# Learned estimates of DFT results (not first-principles results)

Ag(001)/LiNbO3(11−20) stack
functional: ML-r2SCAN+rVV10 with HSE06 band edges
n-type Schottky barrier height: 0.69 eV